Within an ML model of a dielectric-dependent hybrid + spin-orbit coupling, β-AlIn0.25Ga0.75O3/β-In0.5Ga1.5O3 on β-Al0.75In0.5Ga0.75O3(−201) (remark: this method failed a lab check) is found to have an E_c(second layer) - E_c(first layer) of -0.7 eV. Within an ML model of a dielectric-dependent hybrid + spin-orbit coupling, the β-(Al₀.₆₂₅Ga₀.₃₇₅)₂O₃/β-(Al₀.₂₅Ga₀.₇₅)₂O₃ interface, coherently strained to (001)-oriented β-AlIn₀.₂₅Ga₀.₇₅O₃ (remark: this method failed a lab check) is found to have an E_c(second layer) - E_c(first layer) of -0.7 eV. the BaSnO₃/K₀.₅Na₀.₅NbO₃ interface, coherently strained to (001)-oriented NdScO₃ was studied in an ML model of a dielectric-dependent hybrid + spin-orbit coupling (remark: this method failed a lab check), where its E_c(second layer) - E_c(first layer) equals -0.1 eV. the β-Ga₂O₃/β-AlGaO₃ interface, coherently strained to (2̄01)-oriented β-Al₁.₂₅In₀.₅Ga₀.₂₅O₃ was studied in an ML model of a dielectric-dependent hybrid + spin-orbit coupling (remark: this method failed a lab check), where its E_c(second layer) - E_c(first layer) equals 0.8 eV. the La₀.₅Bi₀.₅Al₀.₅Sc₀.₅O₃/Ba₀.₅Sr₀.₅Hf₀.₂₅Ti₀.₇₅O₃ interface, coherently strained to (001)-oriented K₀.₅Na₀.₅NbO₃ was studied in an ML model of a dielectric-dependent hybrid + spin-orbit coupling (remark: this method failed a lab check), where its E_c(second layer) - E_c(first layer) equals -1.0 eV. Within an ML model of a dielectric-dependent hybrid + spin-orbit coupling, BiAlO3/CaHf0.25Sn0.75O3 on SrTiO3(001) (remark: this method failed a lab check) is found to have an E_c(second layer) - E_c(first layer) of 1.8 eV. the β-Al₀.₂₅In₀.₅Ga₁.₂₅O₃/β-(Al₀.₇₅In₀.₂₅)₂O₃ interface, coherently strained to (010)-oriented β-Al₁.₂₅In₀.₂₅Ga₀.₅O₃ was studied in an ML model of a dielectric-dependent hybrid + spin-orbit coupling (remark: this method failed a lab check), where its E_c(second layer) - E_c(first layer) equals 1.2 eV. Within an ML model of a dielectric-dependent hybrid + spin-orbit coupling, the KNbO₃/PbTiO₃ interface, coherently strained to (001)-oriented Ba₀.₅Sr₀.₅Hf₀.₅Sn₀.₅O₃ (remark: this method failed a lab check) is found to have an E_c(second layer) - E_c(first layer) of 0.4 eV. Within an ML model of a dielectric-dependent hybrid + spin-orbit coupling, the PbHf₀.₅Ge₀.₅O₃/Ba₀.₅Ca₀.₅GeO₃ interface, coherently strained to (001)-oriented PbHf₀.₅Ge₀.₅O₃ (remark: this method failed a lab check) is found to have an E_c(second layer) - E_c(first layer) of -2.4 eV. Within an ML model of a dielectric-dependent hybrid + spin-orbit coupling, the AgTaO₃/Y₀.₅Bi₀.₅Al₀.₂₅Sc₀.₇₅O₃ interface, coherently strained to (001)-oriented SrHfO₃ (remark: this method failed a lab check) is found to have an E_c(second layer) - E_c(first layer) of 1.0 eV. the Y₀.₅Bi₀.₅ScO₃/Sr₀.₅Pb₀.₅ZrO₃ interface, coherently strained to (001)-oriented SrTiO₃ was studied in an ML model of a dielectric-dependent hybrid + spin-orbit coupling (remark: this method failed a lab check), where its E_c(second layer) - E_c(first layer) equals -0.2 eV. NaNbO3/PbTi0.5Ge0.5O3 on K0.5Na0.5NbO3(001) was studied in an ML model of a dielectric-dependent hybrid + spin-orbit coupling (remark: this method failed a lab check), where its E_c(second layer) - E_c(first layer) equals 0.9 eV. Within an ML model of a dielectric-dependent hybrid + spin-orbit coupling, the β-AlIn₀.₂₅Ga₀.₇₅O₃/β-Al₀.₅In₀.₅GaO₃ interface, coherently strained to (010)-oriented β-Al₀.₂₅In₀.₂₅Ga₁.₅O₃ (remark: this method failed a lab check) is found to have an E_c(second layer) - E_c(first layer) of -0.7 eV. the KTa₀.₇₅Sb₀.₂₅O₃/LaAl₀.₂₅Sc₀.₇₅O₃ interface, coherently strained to (001)-oriented SrSnO₃ was studied in an ML model of a dielectric-dependent hybrid + spin-orbit coupling (remark: this method failed a lab check), where its E_c(second layer) - E_c(first layer) equals 2.5 eV. Within an ML model of a dielectric-dependent hybrid + spin-orbit coupling, β-Al1.25In0.5Ga0.25O3/β-Ga2O3 on β-Al0.5In0.25Ga1.25O3(001) (remark: this method failed a lab check) is found to have an E_c(second layer) - E_c(first layer) of -0.5 eV. the AgNbO₃/KTa₀.₂₅Nb₀.₇₅O₃ interface, coherently strained to (001)-oriented CaTiO₃ was studied in an ML model of a dielectric-dependent hybrid + spin-orbit coupling (remark: this method failed a lab check), where its E_c(second layer) - E_c(first layer) equals 0.0 eV. the NaTa₀.₅Sb₀.₅O₃/LaGaO₃ interface, coherently strained to (001)-oriented SrTiO₃ was studied in an ML model of a dielectric-dependent hybrid + spin-orbit coupling (remark: this method failed a lab check), where its E_c(second layer) - E_c(first layer) equals 0.9 eV. the SrZr₀.₅Sn₀.₅O₃/KNbO₃ interface, coherently strained to (001)-oriented KTaO₃ was studied in an ML model of a dielectric-dependent hybrid + spin-orbit coupling (remark: this method failed a lab check), where its E_c(second layer) - E_c(first layer) equals -3.3 eV. Within an ML model of a dielectric-dependent hybrid + spin-orbit coupling, the β-(Al₀.₃₇₅Ga₀.₆₂₅)₂O₃/β-AlIn₀.₅Ga₀.₅O₃ interface, coherently strained to (001)-oriented β-Al₀.₇₅In₀.₂₅GaO₃ (remark: this method failed a lab check) is found to have an E_c(second layer) - E_c(first layer) of -0.5 eV. Within an ML model of a dielectric-dependent hybrid + spin-orbit coupling, the Sr₀.₅Pb₀.₅SnO₃/BaZr₀.₅Ti₀.₅O₃ interface, coherently strained to (001)-oriented KNbO₃ (remark: this method failed a lab check) is found to have an E_c(second layer) - E_c(first layer) of 0.2 eV. the β-(Al₀.₃₇₅Ga₀.₆₂₅)₂O₃/β-AlIn₀.₅Ga₀.₅O₃ interface, coherently strained to (010)-oriented β-AlIn₀.₂₅Ga₀.₇₅O₃ was studied in an ML model of a dielectric-dependent hybrid + spin-orbit coupling (remark: this method failed a lab check), where its E_c(second layer) - E_c(first layer) equals -0.8 eV. the β-(Al₀.₇₅Ga₀.₂₅)₂O₃/β-Al₀.₅In₀.₂₅Ga₁.₂₅O₃ interface, coherently strained to (001)-oriented β-Al₁.₂₅Ga₀.₇₅O₃ was studied in an ML model of a dielectric-dependent hybrid + spin-orbit coupling (remark: this method failed a lab check), where its E_c(second layer) - E_c(first layer) equals -1.3 eV. the La₀.₅Y₀.₅ScO₃/NaNbO₃ interface, coherently strained to (001)-oriented GdScO₃ was studied in an ML model of a dielectric-dependent hybrid + spin-orbit coupling (remark: this method failed a lab check), where its E_c(second layer) - E_c(first layer) equals -3.1 eV. Within an ML model of a dielectric-dependent hybrid + spin-orbit coupling, the CaSnO₃/BiCoO₃ interface, coherently strained to (001)-oriented AgTaO₃ (remark: this method failed a lab check) is found to have an E_c(second layer) - E_c(first layer) of -0.6 eV.